Formula & Space group & Theory & Result \\
\hline
(102)-oriented AuNiGa₂ surface & P4/mmm & ML-RPBE & adsorption energy of H by RPBE 0.2 eV \\
(001)-oriented LaMgCu₃GeTe₃S₄ surface & P2₁/m & an ML model of the study of adsorption in HSE06+D4 (starting from r²SCAN's structures) & adsorption energy of CO by HSE06+D4 -0.6 eV \\